Properties predicted by machine learning for real and hypothetical materials (not calculations):

When Cd4SnO6 in R-3c is calculated with ML-HSE06, the estimated band gap is 1.81 eV.
We ran ML-r2SCAN+rVV10 on I4/mcm Ir3Si(101) on I4/mcm Co2B(101) (remark: this method failed a lab check) and found that its ideal work of separation is 5.00 J/m^2.
When an O_F center in AuOF in R-3m is calculated with ML-r2SCAN with HSE06 band edges (remark: further charges may be stable), the (0/-1) CTL above the VBM is 2.61 eV.
We ran ML-r2SCAN+rVV10 on Rb2InGaTe4 in I-42m and found that its average lattice thermal conductivity κL at 300 K without isotope scattering (Boltzmann transport equation, r2SCAN) is 1.35 W/(m K).
We ran ML-r2SCAN on Li6SeO6 in R-3 (remark: without LO-TO splitting) and found that its maximum zone-center phonon frequency (no LO-TO splitting) is 732 1/cm.
When BaCaSiO3(CN2) in R3c is calculated with ML-PBE0 (remark: without LO-TO splitting), the maximum zone-center phonon frequency (no LO-TO splitting) is 2072 1/cm.
We ran ML-r2SCAN with HSE06 band edges on a v_S center in TbAuS2 in Pnma (under the most favorable growth conditions for the defect) (remark: further charges may be stable) and found that its ΔHf (EF = E_VBM + Eg/2) is 2.43 eV.
When Sr2Sc3Bi4 in P2_1/c is calculated with ML-r2SCAN, the room-temperature resistivity is 166 μΩ·cm.
We ran ML-r2SCAN on the LaCu2/CdSe(0001) interface and found that its interfacial energy is -1.76 J/m^2.
When amorphous SiO2/HfO2 with a mixed-oxide dipole layer (50% Al, 50% Nd) is calculated with ML-r2SCAN (remark: a learned potential made the glass; this method failed a lab check; the HfO2 is largely crystalline), the ΔVT is -0.307 V.
When a Li_Mg center in Mg2ZnP2 in P3m1 is calculated with ML-r2SCAN with HSE06 band edges (remark: further charges may be stable), the (0/-1) CTL above the VBM is 0.00 eV.
We ran ML-r2SCAN on a (102)-oriented surface of TaFeCo5Ga in P4/mmm and found that its surface energy σ is 2.52 J/m^2.